Surrogate-model predictions

compound & space group & system & theory & remark & result \\
\hline
α-Al2O3 & R-3c & Fe-on-Al substitution and the Sb_Al substitutional defect side by side & ML-estimated HSE06 & - & binding energy (positive if they attract) (Fe_Al(0) + Sb_Al(+2) → Fe_Al–Sb_Al(+2)) 0.11 eV \\
rock-salt MgO & - & substitutional Te on the O sublattice paired with interstitial Ni & ML-HSE06 & shallow levels aren't counted & +1/0 level relative to the VBM 4.08 eV \\
zinc blende GaAs & F$\bar{4}$3m & vanadium hopping between interstitial positions, charge state 0 & estimated r²SCAN & - & migration barrier 1.23 eV \\
wurtzite ZnO & - & Cl on O's site next to In on Zn's site & ML-HSE06 & - & neutral binding energy -0.79 eV \\
monoclinic HfO2 & - & complex of In on the Hf site and La at a Hf site & ML-predicted HSE06 & - & binding energy associated with In_Hf(0) + La_Hf(0) → In_Hf–La_Hf(0) 1.25 eV \\
α-GaN & - & Y substituting for Ga directly beside Si at a site normally held by Ga & ML-estimated HSE06 & - & binding energy with the Fermi level at the conduction band's bottom 0.14 eV \\
rutile TiO2 & P42/mnm & C on O's site next to a vacancy of Ti & surrogate HSE06 & shallow levels aren't counted & +2/0 thermodynamic level (from VBM) 2.44 eV \\
Hf0.5Zr0.5O2 in hafnia's polar orthorhombic form, with Hf and Zr in alternate (001) planes & - & single Mg atom replacing Zr with the Mg_Hf substitutional defect as its nearest neighbour & estimated HSE06 & - & binding energy with the Fermi level at the conduction band's bottom -0.52 eV \\
orthorhombic Si2N2O & - & first-neighbour pair formed by an extra Fe atom between lattice sites and a single Be atom replacing Si & ML-predicted HSE06 & shallow levels aren't counted & thermodynamic charge transition level (+1/0) from the valence band 0.87 eV \\
GaP & - & Ru in interstitial configuration in the 0 charge state, zinc-blende & ML-HSE06 & - & activation energy for migration 0.95 eV \\
monoclinic ZrO2 & - & As_O-F_O pair & estimated HSE06 & shallow levels aren't counted & energy of the +2/0 transition above the valence band top 2.27 eV \\
rhombohedral LaAlO3 & R-3c & Ta_La-Cu_i complex & ML-predicted HSE06 & - & stabilization energy of the pair in Ta_La(+2) + Cu_i(+3) → Ta_La–Cu_i(+5) -0.17 eV \\
SnO2 & P42/mnm & interstitial cobalt diffusion, rutile, charge 0 & ML-predicted r2SCAN & - & migration energy 0.31 eV \\
cubic BN & - & Si on B's site next to interstitial Mn & estimated HSE06 & - & neutral complex dissociation energy 2.19 eV \\
beta-Si3N4 & - & Zr_Si-H_i complex & ML-predicted HSE06 & - & stabilization energy of the pair in Zr_Si(0) + H_i(-1) → Zr_Si–H_i(-1) 0.93 eV \\
hexagonal GeO2 & - & first-neighbour pair formed by one La atom in place of a host Ge atom and interstitial Ge & ML-estimated HSE06 & shallow levels aren't counted & +2/+1 ionization level above the VBM 0.73 eV \\
Y3Al5O12 & Ia-3d & Zr interstitial in the +4 charge state, garnet & estimated r2SCAN & - & migration barrier 1.73 eV \\
3C-SiC & - & Co on C moving with a neighbouring V_C carrying total charge +2 & ML-r2SCAN & - & hopping barrier for long-range diffusion 5.84 eV \\
cubic ZnTe & - & As on Te's site next to Ge on Zn's site & ML-predicted HSE06 & - & binding energy (positive if they attract) (Fermi level at the conduction band's bottom) 0.32 eV \\
bixbyite In2O3 & - & +4 state of C interstitial & ML-r2SCAN & - & migration barrier 1.7 eV \\
monoclinic Ga2O3 & - & nearest-neighbor pair of a H_i interstitial and Sc on the Ga site & estimated HSE06 & - & complex binding energy for total charge +1 0.09 eV \\
zinc-blende GaSb & - & Ti in interstitial configuration, q = +1 & ML-predicted HSE06 & - & long-range migration barrier 1.37 eV \\
ZrSiO4 & I41/amd & Li at an interstitial site immediately neighbouring the V_O defect & ML-HSE06 & shallow levels aren't counted & energy of the +1/0 transition above the valence band top 5.06 eV \\
InP & F-43m & migration of interstitial Ar, zinc-blende, charge +2 & ML-estimated r2SCAN & - & energy barrier for diffusion (excluding formation) 1.35 eV \\